Neural-network predictions for materials that may not exist

Calculations on amorphous As45Se55 with an ML model of a learned potential yield a density (d) of 4.2 g/cm³.
Calculations on PSnSe (Pca2_1, orthorhombic) (temperature: 300) with ML-r²SCAN yield a direction-averaged phonon thermal conductivity of the isotopically pure crystal at 300 K from the Boltzmann transport equation with r2SCAN of 2.0 W m-1 K-1.
With ML-r²SCAN, we obtain for BaMgCoAg (Cmmm, orthorhombic) a ħω_p of 2.7 eV.
Calculations on Ba3As4 (Fdd2, orthorhombic) with ML-r²SCAN yield a shear modulus G of 19 GPa.
Calculations on a dilute Ga solute in Al (P63/mmc) with ML-r²SCAN yield a heat of solution with respect to the pure elemental solute of 0.4 eV.
Calculations on LaMg5In7 (Imm2, orthorhombic) with ML-PBEsol yield a resistivity ρ at 300 K of 24 μΩ·cm.
Calculations on TaAl3 on top of SiGe(001) with ML-r²SCAN with HSE06 band edges (remark: this method failed a lab check) yield an n-type Schottky barrier height of 0.6 eV.
Calculations on the (10-12) surface plane of Zr4NiC3 (P6_3/mmc, hexagonal) with ML-r²SCAN yield a surface energy per unit area of 2.1 J/m2.